Surrogate-model predictions

compound, space group, case, method, result
o-HfO2, #29, complex of B replacing Hf and vanadium at an interstitial site, ML-hybrid DFT (HSE06), "binding energy ((B_Hf-vanadium_i)^{2+} from B_Hf^{-} + vanadium_i^{3+}, > 0 is attractive) 2.55 eV"
wurtzite GaN, -, complex of Mo replacing Ga and Te replacing N, estimated hybrid DFT (HSE06), "binding energy ((Mo_Ga-Te_N)^{0} from Mo_Ga^{0} + Te_N^{+} + e⁻, > 0 is attractive) 0.81 eV"